Estimates, from a fitted model

Columns: ML-estimated average volume per atom [Å³]; ML-estimated total thermal conductivity [W/(m K)]; ML-estimated shear modulus [GPa]
Na2H6PtGe4N4O3 is 13.02 2.15 20
Sr2Ge8Os7 is 17.64 3.80 68
Zr2P3H7ClO13 is 11.87 2.43 23
IF3 is 17.30 1.14 9
NaReO2F4 (No. 113) is 14.67 1.50 11
Cs0.8Na0.2ClO4 is 18.17 0.96 7.1
NaY2AgSe4 is 24.9 1.24 23
Ba5Co4Lu8S21 is 22.4 1.08 36